1. (1 1 0) Al12Cr3Ru surface (C2/m): ML-DFT-r2SCAN workfunction 4.3 eV
2. (1 1 2) Y5Zn5In2Ge5Au3 surface (P4mm): ML-DFT-r2SCAN workfunction 4.1 eV
3. (10-10) NbGa4N3 surface (P6_3/mmc): ML-DFT (LDA) workfunction 4.2 eV
4. (0 0 1) Ti5Cr4 surface (Pnma): ML-DFT-PBEsol workfunction 3.8 eV
5. (01-13) Sn4ON surface (P-3m1): ML-DFT-r2SCAN workfunction 4.2 eV
6. (2 1 2) Ca3LaIn4 surface (P4/mmm): ML-DFT-r2SCAN workfunction 3.2 eV
7. (0 1 0) Ba6Zn2InGe2 surface (Pmm2): ML-r2SCAN+rVV10 workfunction 2.2 eV
8. (1 0 0) MoW3 surface (Fm-3m): ML-DFT-r2SCAN workfunction 3.9 eV
9. (0 0 1) BaCu2Zn2 surface (Amm2): ML-DFT-r2SCAN workfunction 2.2 eV
10. In5Zr3 (P63/mcm), (11-22) surface: ML-r2SCAN+rVV10 workfunction 4.1 eV
11. (1 1 0) TiGeSi surface (Cmcm): ML-DFT-r2SCAN workfunction 4.3 eV
12. BaNiC2 (P4/mmm), (100) surface: ML-r2SCAN+rVV10 workfunction 2.2 eV
13. (30-31) SrHfZn6Rh2 surface (P6/mmm): ML-DFT-r2SCAN workfunction 3.6 eV
14. (1 1 0) V3N4 surface (I-43d): ML-DFT-r2SCAN workfunction 4.5 eV
15. (1 1 3) KAlBi surface (Amm2): ML-DFT-r2SCAN workfunction 3.2 eV
16. (1 1 1) CuIn8O8 surface (Fm-3m): ML-DFT-r2SCAN workfunction 4.4 eV
17. CuAu3Ge (P21/m), (001) surface: ML-DFT-r2SCAN workfunction 4.8 eV
18. (21-31) NdSiC6 surface (P6/mmm): ML-r2SCAN+rVV10 workfunction 3.3 eV
19. (1 1 0) Ti2N2Pt surface (Cmcm): ML-r2SCAN+rVV10 workfunction 4.2 eV
20. (0 0 1) HfCu4Si2 surface (P4_2/mnm): ML-DFT-r2SCAN workfunction 4.6 eV
21. (1 0 2) ZrCuSiAs surface (P4/nmm): ML-r2SCAN+rVV10 workfunction 4.3 eV
22. Ta5Te2 (I4/mmm), (103) surface: ML-r2SCAN+rVV10 workfunction 3.9 eV
23. (1 0 0) Ba2Zr6O13 surface (C2/m): ML-DFT-r2SCAN workfunction 2.6 eV
24. IrNi2 (P63/mmc), (20-21) surface: ML-DFT-r2SCAN workfunction 5.0 eV
25. (0 0 1) BaTaNiS3 surface (Cmcm): ML-r2SCAN+rVV10 workfunction 3.4 eV
26. (0001) Rh3SbGa2 surface (P6_3/mmc): ML-r2SCAN+rVV10 workfunction 4.6 eV
27. (10-14) Ti4MoC5 surface (R-3m): ML-DFT-r2SCAN workfunction 4.1 eV
28. La2Mo2N3 (C2/m), (001) surface: ML-DFT-r2SCAN workfunction 2.9 eV
29. (1 1 5) W2Ir3Zn surface (P4/mmm): ML-DFT-r2SCAN workfunction 5.0 eV
30. (0001) Zr5Zn2PO2 surface (P6_3/mmc): ML-DFT-r2SCAN workfunction 3.9 eV
31. (3 1 0) SrNbO3 surface (Pm-3m): ML-r2SCAN+rVV10 workfunction 2.7 eV
32. (1 1 0) HfCuIr surface (I4mm): ML-DFT-r2SCAN workfunction 4.4 eV